Neural-network predictions for known or invented materials:

## amorphous Ga₄Ge₃₅Se₆₁
ML-r²SCAN+D3 results
remark: a learned potential made the glass
estimated bandgap without tail states: 1.62 eV

## amorphous P₀.₈₂Bi₀.₁₄Sc₀.₀₄O₂.₃₂
ML-r²SCAN with HSE06's shift results
remark: a learned potential made the glass; this method failed a lab check
estimated Tauc-plot optical bandgap: 5.64 eV

## Rb2GdScO4 (space group Pnnm), (101) surface
ML-DFT-r2SCAN results
valence band maximum below the vacuum level: 3.19 eV

## monoclinic Na₅InS₄ (space group P2₁/m)
ML-r²SCAN+rVV10 results
estimated bandgap: 2.58 eV

## triclinic Rb₄Li₂Mg₃As₆ (space group P1̄)
ML-DFT-r2SCAN results
bulk modulus: 26.9 GPa

## cubic RbAlO₂ (space group Fd3̄m)
ML-DFT-HSE06 results
estimated bandgap: 5.33 eV

## Nb₃Au(100)/InGaSb₂(100) [zincblende (110)] junction
ML-r²SCAN+rVV10 results
remark: this method failed a lab check
work of separation per unit area: 2.40 J/m^2

## LuU4O4S5 (space group I4/mmm), (100) surface
ML-DFT-r2SCAN results
surface energy per unit area: 0.92 J/m^2